Estimates for ideal, clean interfaces

tetragonal Nb4O5(201)/orthorhombic Hf3AlN(001) interface; ML-r2SCAN+rVV10; work of separation: 2.98 J/m²
P6/mmm BaAg5(0001) on P6322 BaAl2O4(10-10); ML-r2SCAN+rVV10 (remark: this method failed a lab check: work of separation); work of separation: 1.64 J/m²
orthorhombic Cu3Ge(001)/trigonal La2O3(0001) interface; ML-r2SCAN+rVV10 (remark: this method failed a lab check: work of separation); work of separation: 0.88 J/m²
P-3m1 HfSe2(0001) on F-43m CdTe(110); ML-r2SCAN+rVV10; work of separation: 0.2 J/m²
cubic ZrC(100)/orthorhombic Au2O3(100) interface; ML-r2SCAN+rVV10 (remark: this method failed a lab check: work of separation); work of separation: 3.06 J/m²
cubic ScPt(111)/cubic AuZn(111) interface; ML-r2SCAN+rVV10; work of separation: 3.11 J/m²
I4/mmm TiAl3(101) on P6/mmm La10Si8O3(10-10); ML-r2SCAN+rVV10; work of separation: 2.17 J/m²
cubic K2SiF6(110)/orthorhombic SrHfO3(101) interface; ML-r2SCAN+rVV10; work of separation: 0.57 J/m²
P63/mmc Mg(0001) on Pnma GdGaO3(001); ML-r2SCAN+rVV10 (remark: this method failed a lab check: work of separation); work of separation: 1.37 J/m²
tetragonal ZrSiO4(100)/hexagonal InGaO3(0001) interface; ML-r2SCAN+rVV10; work of separation: 1.04 J/m²
hexagonal ZrTe(11-20)/hexagonal Cd(10-11) interface; ML-r2SCAN+rVV10; work of separation: 1.34 J/m²
Cmcm HfSi2(010) on Fm-3m TbAs(100); ML-r2SCAN+rVV10; work of separation: 1.94 J/m²
cubic TiIr3(110)/cubic NbO(100) interface; ML-r2SCAN+rVV10; work of separation: 4.86 J/m²
P42/mnm CrO2(110) on I-42m Cu2CdSiTe4(001); ML-r2SCAN+rVV10 (remark: this method failed a lab check: work of separation); work of separation: 0.95 J/m²
Ru(0001)/MgF2(100) interface; ML-r2SCAN+rVV10 (remark: this method failed a lab check: a work of adhesion's change between two substrates); work of separation: 0.52 J/m²
tetragonal CoPt(001)/cubic Cu15Si4(110) interface; ML-r2SCAN+rVV10; work of separation: 4.13 J/m²
hexagonal AlTi4N3(0001)/cubic CuI(110) interface; ML-r2SCAN+rVV10 (remark: this method failed a lab check: work of separation); work of separation: 2.03 J/m²
orthorhombic Nb2C(100)/rhombohedral Zr3O(10-11) interface; ML-r2SCAN+rVV10; work of separation: 4.63 J/m²
P6/mmm ScB2(10-11) on Pm-3m FeNi3(110); ML-r2SCAN+rVV10; work of separation: 3.54 J/m²
I-42m Cu2CdSiTe4(001) on I-42m Cu2HgSiTe4(001); ML-r2SCAN+rVV10; work of separation: 0.57 J/m²
rhombohedral LiCoO2(0001)/hexagonal MoTe2(0001) interface; ML-r2SCAN+rVV10; work of separation: 0.5 J/m²
Al(111)/NbB(010) interface; ML-r2SCAN+rVV10 (remark: this method has passed no lab check, and failed one on pairs that react); work of separation: 3.55 J/m²
Sn(100) on MoO3(100) (molybdite structure); ML-r2SCAN+rVV10 (remark: this method failed a lab check: a work of adhesion's change between two substrates); work of separation: 0.62 J/m²
orthorhombic TiGe2(111)/SiO2(110) [I-42d] interface; ML-r2SCAN+rVV10 (remark: this method failed a lab check: work of separation); work of separation: 1.43 J/m²